formula  space group  method  compression modulus [GPa]
Cu12Mg4Y7La  P-3m1  ML-r²SCAN  70